# A fitted model's guesses for possibly hypothetical materials (not simulated directly)

Crystal & Symmetry & Method & Bulk elastic modulus [GPa] \\
\hline
CN2Re5 & P-6m2 & ML-r2SCAN & 367 \\